Output of a DFT surrogate for real and hypothetical materials

* trigonal HoAlV<sub>2</sub>Pt<sub>2</sub> in P-3m1, trigonal: ML-DFT-r2SCAN resistivity at 300 K 66 μΩ cm
* orthorhombic Sc<sub>4</sub>Ga<sub>3</sub>Sn in Imm2, orthorhombic: ML-DFT-r2SCAN resistivity at 300 K 53 μΩ cm
* cubic LaIr<sub>2</sub>In<sub>2</sub> in I-43m, cubic: ML-DFT-r2SCAN resistivity at 300 K 72 μΩ cm
* triclinic Ca<sub>4</sub>Ni<sub>8</sub>Ge<sub>7</sub>Sb in P1, triclinic: ML-DFT-r2SCAN resistivity at 300 K 34.7 μΩ cm